Machine-learning estimates, not calculations

{"formula": "GeO2", "sg": "P3121", "case": "interstitial Pd diffusion, α-quartz, charge +3", "xc": "estimated HSE06", "diffusion barrier [eV]": 0.65}
{"formula": "SnO", "sg": "P4/nmm", "case": "migration of interstitial Br, tetragonal, charge +3", "xc": "ML-HSE06", "migration barrier [eV]": 1.07}
{"formula": "InGaZnO4", "sg": "P2/m", "case": "vanadium migration by the interstitial mechanism, ordered crystalline, charge +2", "xc": "ML-estimated r²SCAN", "migration barrier [eV]": 1.12}
{"formula": "zinc-blende CdTe", "case": "+3 state of Bi_int", "xc": "ML-predicted HSE06", "energy barrier for diffusion (excluding formation) [eV]": 1.18}
{"formula": "C", "sg": "Fd-3m", "case": "Re migration by the interstitial mechanism, diamond-cubic, charge +1", "xc": "estimated r2SCAN", "kinetic barrier to long-range diffusion [eV]": 3.82}
{"formula": "CaF2", "sg": "Fm-3m", "case": "Lu migration by the vacancy mechanism, fluorite-type, on Ca's site, paired with a vacancy of Ca, charge -1", "xc": "ML-estimated r2SCAN", "hopping barrier for long-range diffusion [eV]": 2.91}
{"formula": "SiGe", "case": "+2 state of diffusing Pd interstitials, ordered zinc-blende", "xc": "ML-predicted HSE06", "long-range migration barrier [eV]": 0.62}
{"formula": "GaAs", "sg": "F-43m", "case": "+2 state of mobile interstitial Nb, zinc-blende", "xc": "ML-estimated r2SCAN", "hopping barrier for long-range diffusion [eV]": 1.83}
{"formula": "Y2O3", "sg": "Ia-3", "case": "As on O moving with a neighbouring V_O in charge state +1, bixbyite", "xc": "surrogate r2SCAN", "migration enthalpy [eV]": 2.11}
{"formula": "BeO", "case": "Cr in interstitial configuration in charge state 0, wurtzite", "xc": "surrogate r2SCAN", "activation energy for migration [eV]": 1.17}
{"formula": "β-Si3N4", "case": "interstitial Hf, q = +4", "xc": "estimated HSE06", "migration enthalpy [eV]": 0.73}
{"formula": "NiSi", "sg": "Pnma", "case": "Hf hopping via vacancies, orthorhombic, on Ni's site, paired with a vacancy of Ni", "xc": "estimated r2SCAN", "long-range migration barrier [eV]": 2.36}
{"formula": "HfZrO4", "case": "interstitial S atoms carrying total charge 0, ordered ferroelectric", "xc": "ML-estimated r2SCAN", "energy barrier for diffusion (excluding formation) [eV]": 0.84}
{"formula": "MoS2", "sg": "P63/mmc", "case": "Ta migration by the interstitial mechanism, bulk 2H, charge +1", "xc": "ML-estimated r2SCAN", "migration barrier [eV]": 1.41}
{"formula": "InGaAs2", "case": "Mn_i^+3, ordered zinc-blende", "xc": "surrogate r2SCAN", "migration barrier [eV]": 0.87}
{"formula": "Sc2O3", "sg": "Ia-3", "case": "Mo_i(+1), bixbyite", "xc": "ML-estimated HSE06", "migration barrier [eV]": 2.18}
{"formula": "AlAs", "sg": "F-43m", "case": "interstitial P atoms in charge state 0, zinc-blende", "xc": "estimated r2SCAN", "migration energy [eV]": 1.02}
{"formula": "Co", "sg": "P63/mmc", "case": "Cr_Co bound to a nearest-neighbour Co vacancy, hcp", "xc": "surrogate r2SCAN", "migration barrier [eV]": 0.77}
{"formula": "InP", "case": "Au_i(+1), zinc-blende", "xc": "surrogate HSE06", "migration energy [eV]": 0.66}
{"formula": "SiC", "sg": "F-43m", "case": "N on interstitial sites with charge -2, 3C", "xc": "ML-HSE06", "migration barrier [eV]": 2.35}
{"formula": "zinc-blende GaP", "case": "Sr on the Ga site paired with a Ga vacancy, q = -4", "xc": "surrogate r2SCAN", "kinetic barrier to long-range diffusion [eV]": 2.39}
{"formula": "ZnO", "sg": "P63mc", "case": "0 state of Te_int, wurtzite", "xc": "ML-r2SCAN", "migration barrier [eV]": 0.76}
{"formula": "BAs", "case": "+4 state of Zr(i), zinc-blende", "xc": "ML-estimated r2SCAN", "rate-limiting migration barrier [eV]": 2.79}
{"formula": "Al2O3", "sg": "C2/m", "case": "migration of interstitial Pd, θ-phase, charge +1", "xc": "ML-estimated HSE06", "migration energy [eV]": 0.34}